Machine-learning estimates for materials that may not exist (not simulated directly):

ML-r²SCAN+rVV10 run on tetragonal ordered Lu2SnTe3.75S1.25 (P4/nbm, no. 125) finished: bulk modulus = 40.6 GPa
ML-r²SCAN run on CeCu2Si2 (I4/mmm) finished: bulk modulus = 116 GPa
ML-r²SCAN run on Sr6Ta3Zn2NiO18 (R3m) finished: bulk modulus = 150 GPa
ML-r²SCAN+rVV10 run on rhombohedral Al2Sn4BiP (R-3m, no. 166) finished: bulk modulus = 53 GPa